Calculated results with some random noise added

Formula	Space group	Case	Method	Remark	Result
ordered Hf0.5Zr0.5O2	Pc	nearest-neighbor Ga_Hf–Ga_Hf pair, alloy in an ordered configuration	approximate hybrid DFT (HSE06)	the host may rearrange around Ga_Hf–Ga_Hf(+1); a lower state of Ga_Hf–Ga_Hf(+1) may be missing; the host may rearrange around Ga_Hf–Ga_Hf(0)	(+/0) defect level above the top of the valence band 0.85 eV
InP	-	Va_P center	approximate hybrid DFT (HSE06)	-	(+/-) defect level above the top of the valence band 1.21 eV